A fitted model's guesses for materials that may not exist:

Calculations on Pd3Pb on ZnO(10-10) with ML-r²SCAN with HSE06 band edges (remark: this method failed a lab check) yield an electron barrier of 0.26 eV.